# Estimates from a network trained on simulations (not calculations)

Al3Ga2Ni5 (Cm), pair of Al_Ni and Ni_Al antisite defects, charge: 0 by ML-r²SCAN => antisite pair formation energy (nearby sites) 1.13 eV
single-layer α-In2Se3 (tetrahedral indium down) in contact with lead(111) by ML-r2SCAN+rVV10 with HSE06 band edges (remark: this method failed a lab check) => Schottky barrier to the conduction band 0.12 eV
LiAl25In7GaGe2P36 (P-43m) by ML-r²SCAN => estimated band gap Eg 1.65 eV
junction between Ga0.5625In0.4375As and Al0.625Ga0.375As0.125P0.875, (001) orientation, at the in-plane lattice constant of GaAs0.625P0.375 by ML-HSE06+SOC (remark: this method failed a lab check) => valence band offset (In0.4375Ga0.5625As relative to Al0.625Ga0.375As0.125P0.875) 0.95 eV
La3Gd3Fe2Sn2S14 (P-1) by ML-r²SCAN => hole effective mass mh* 3.5 mₑ
TiGa3O9 (Cc) by ML-r2SCAN+U => hole effective mass mh* 8.7 mₑ
Rh3Te (Cmcm) by ML-r²SCAN => E_f -0.07 eV atom⁻¹
Ta with Cl in solid solution (700 K) by ML-r²SCAN => grain boundary segregation free energy -1.92 eV